# ML estimates for real and hypothetical materials (not simulated directly)

a GaSb/In0.9375Al0.0625As0.6875Sb0.3125 heterostructure, coherently strained to (001)-oriented AlAs0.5Sb0.5 was studied in ML-HSE06 with spin–orbit coupling (remark: this method failed a lab check), where its hole barrier from the first layer into the second equals 0.32 eV. Within an ML model of the study of a defect (r2SCAN+rVV10, against HSE06's band edges), a Cl interstitial (Cl_{i}) in Ga4Se3Te3 (Pmc21) (remark: further charges may be stable) is found to have a defect's formation energy in mid-gap, under the growth that favours it of 1.38 eV. N diffusion via vacancies in C4H9N3O6 (P1) (ion charge: 3, path: the easiest) was studied in ML-r2SCAN on a learned potential's paths, where its migration barrier equals 1.09 eV. Within ML-HSE06 with spin–orbit coupling, ZnSe0.75Te0.25/GaAs on GaAs(001) (remark: this method failed a lab check) is found to have an electron barrier from the first layer into the second of -0.18 eV. K2NaGaP2 (Ibam) was studied in ML-DFT (r2SCAN), where its bulk modulus equals 27.7 GPa. Within ML-r2SCAN with HSE06 band edges, a Ge-on-Al substitution (GeAl) in In3AlP4 (P-43m) (in the growth that favours it most) (remark: further charges may be stable) is found to have a formation energy with Fermi level in mid gap of 0.21 eV. Sn on the P site (SnP) in chalcopyrite BeSnP2 (in the growth that favours it most) was studied in ML-r2SCAN with HSE06 band edges (remark: further charges may be stable), where its formation energy with Fermi level in mid gap equals 1.72 eV. Ta5B6 on AlGaAs2(001) was studied in ML-DFT (r2SCAN), where its interface energy equals 1.80 J/m². MgInB4As5Te (Pmc21) was studied in ML-hybrid DFT (HSE06), where its estimated band gap equals 1.48 eV. Within ML-DFT (r2SCAN), Al2IrP (Amm2) is found to have an energy of formation of -0.61 eV/atom. ZrVSi in contact with c-BN(001) was studied in ML-r2SCAN with HSE06 band edges (remark: this method failed a lab check), where its electron barrier equals 3.23 eV. MoMgIn2O6 (R3) was studied in ML-DFT (r2SCAN), where its estimated band gap equals 0.36 eV.